Surrogate-model predictions

We ran ML-predicted r2SCAN+rVV10 on LiZnN (110) covered by CsBr (110) and found that its ideal work of separation (W_sep) is 0.46 J m-2.

We ran ML-predicted r2SCAN+rVV10 on Pnma Ir2Si(100) on P42/mmc PtS(110) (remark: this method failed a lab check: work of separation) and found that its ideal work of separation (W_sep) is 2.77 J m-2.

When HfW2 (111) covered by V3S (101) is calculated with ML-predicted r2SCAN+rVV10, the ideal work of separation (W_sep) is 4.65 J m-2.

We ran ML-predicted r2SCAN+rVV10 on Ti2GaN (0001) covered by TiSi (110) and found that its ideal work of separation (W_sep) is 3.94 J m-2.

When CuAl2 (211) covered by ScAl3 (110) is calculated with ML-predicted r2SCAN+rVV10, the ideal work of separation (W_sep) is 2.52 J m-2.

When P63/mcm Ti5Si3(10-10) on I4/mcm Fe2B(211) is calculated with ML-predicted r2SCAN+rVV10, the ideal work of separation (W_sep) is 4.41 J m-2.

We ran ML-predicted r2SCAN+rVV10 on P6/mmm ZrB2(10-11) on P-31m Ta2N(0001) and found that its ideal work of separation (W_sep) is 4.78 J m-2.

When rhombohedral Al2O3 (01-12) covered by Fe3C (010) is calculated with ML-predicted r2SCAN+rVV10 (remark: this method failed a lab check: work of separation), the ideal work of separation (W_sep) is 2.6 J m-2.